Surrogate-model predictions

1. α-Al2O3, nearest-neighbour pair of the P_Al substitutional defect and the C-on-Al substitution: ML-HSE06 association energy for C_Al(-1) + P_Al(0) → C_Al–P_Al(-1) 2.86 eV
2. monoclinic HfO2, C_Hf substitutional defect in the first coordination shell of the F-on-O substitution: estimated HSE06 binding energy of the complex formed via C_Hf(-2) + F_O(+1) → C_Hf–F_O(-1) 1.13 eV
3. wurtzite GaN, nearest-neighbor pair of a H interstitial and interstitial Be: estimated HSE06 binding energy evaluated at the valence band's top -0.73 eV
4. β-Ga2O3, complex of S substituting for O and interstitial Cu: ML-predicted HSE06 binding energy for E_F pinned at mid-gap 0.34 eV
5. HfZrO4 in Pc, Y_Zr-F_i complex, an ordered alloy: estimated HSE06 energy lowering upon pairing, Y_Zr(-1) + F_i(-1) → Y_Zr–F_i(-2) 0.23 eV
6. diamond cubic Si in Fd-3m, Cu at an interstitial site paired with a single Se atom replacing Si at nearest-neighbour distance: ML-estimated HSE06 fixed-charge binding energy for Se_Si(0) + Cu_i(+1) → Se_Si–Cu_i(+1) 0.64 eV
7. zincite (ZnO), nearest-neighbor pair of zirconium at a zinc site and lanthanum substituting for zinc: ML-predicted HSE06 stabilization energy of the pair in La_Zn(+1) + Zr_Zn(+2) + e⁻ → La_Zn–Zr_Zn(+2) -0.53 eV
8. wurtzite AlN in P63mc, P_N-Sn_Al complex: estimated HSE06 binding energy of the complex formed via P_N(0) + Sn_Al(+1) → P_N–Sn_Al(+1) 0.29 eV
9. α-quartz SiO2, Cu_i-H_i complex: ML-estimated HSE06 pair binding energy at total charge +2 -1.08 eV
10. BN in F-43m, Si-on-N substitution and the Ni interstitial on neighbouring sites: ML-estimated HSE06 energy gain upon Si_N(+1) + Ni_i(+1) → Si_N–Ni_i(+2) 0.92 eV
11. sphalerite-type CdTe, Cl interstitial beside a P atom occupying a Cd site: ML-estimated HSE06 binding energy when E_F lies at mid-gap 0.73 eV
12. zinc-blende InP, Cu_In-P_In complex: surrogate HSE06 binding energy of the 0 complex 1.19 eV
13. baddeleyite (ZrO2), complex of Sb on the Zr sublattice and Cu substituting for Zr at nearest-neighbour separation: ML-HSE06 binding energy (Fermi level at mid-gap) 0.67 eV
14. 4H-SiC, complex of S on the C site and a Sb atom occupying a C site: surrogate HSE06 association energy for S_C(0) + Sb_C(+1) + e⁻ → S_C–Sb_C(0) 0.07 eV